Task: estimate the ML-r2SCAN+rVV10 shifted to the HSE06 gap result for CdCl2GeS (Cmcm).
Answer: efficiency of an ideal solar cell 0.5 μm thick by direct absorption 1.1 %